These calculated values have been blurred a little, so none is exact.

The approximate r²SCAN data give the segregation energy per defect for a Σ9(221) grain boundary in Rh with Cl in hole 1 and Si in hole 2 as -1.56 eV.
Applied to As on N's site next to a vacancy of N in wurtzite GaN (P63mc), approximate HSE06 gives the transition level above valence band (+3/+1) as 0.73 eV.
Property: electron barrier from the lower sheet into the upper; system: Mo0.5W0.5Te2 on PtSeS; approximate r2SCAN+rVV10 with HSE06 band edges value: about 0.77 eV.
The unrelaxed work of separation that approximate r²SCAN assigns to a largely disordered Al₃Ru/a-Al₂O₃ stack, interfacial oxygen 2 nm⁻² (remark: a learned potential made the glass) is about 3.14 J/m².
For the hole barrier of a Td-MoTe₂ contact to 1L TiS₃ (remark: this method failed a lab check: a barrier's change between two contacts, against spectra), approximate r2SCAN+rVV10 with HSE06 band edges yields 1.3 eV.
The transition level below conduction band (-1/-2) that approximate HSE06 assigns to Be on Ga's site next to Be on Ga's site in wurtzite GaN (P63mc) is about 2.58 eV.
In the case of MgSe0.625Te0.375/Cd0.3125Mg0.6875Se on ZnTe(001), the hole barrier from the first layer into the second from approximate HSE06 + spin-orbit coupling is 0.36 eV.
The table lists the approximate r²SCAN segregation energy (from the interior of Al0.25Ga0.75As) for Si in place of Al or Ga at the interface of Al0.25Ga0.75As on GaAs(001) (1.56×10¹⁴ per cm²) as 0.07 eV.
System: monolayer SnS on Ta(111) (remark: the sheet didn't stay whole; this method failed a lab check: a barrier's change between two contacts, against spectra); functional: approximate r2SCAN+rVV10 with HSE06 band edges; hole barrier: about 1.5 eV.
